Estimates, from a fitted model

Columns: ML-estimated formation enthalpy per atom [eV/atom]; ML-estimated room-temperature thermal conductivity [W/(cm K)]; ML-estimated melting point [kelvin]; ML-estimated bulk modulus B [GPa]
CeAl2Co3: -0.48 0.151 1600 134
ErAlO3: -3.77 0.067 2200 211
Ta3Pd4: -0.37 0.199 2000 207
WTe4O4F6: -1.73 0.0101 690 29.2
Ca2Te2SeO8: -1.92 0.0145 1200 40.9
GdGa6: -0.35 0.191 930 68
Ca3Sn2O7: -2.73 0.0368 2200 147
CaS6: -0.66 0.0193 620 19.6
BaNaH3: -0.51 0.0291 990 26.9
K4As3: -0.56 0.0087 930 19.2
Cd3P2Tm2Sb2: -0.68 0.0173 1300 59
Mo3O8: -1.94 0.058 1100 40.7
In1.62Pd0.38: -0.28 0.287 600 61
ordered Ca0.25Ba0.75O: -2.95 0.0158 2100 81
CaCrSi2: -0.40 0.051 1500 83
SmIO: -2.99 0.0285 1700 38.2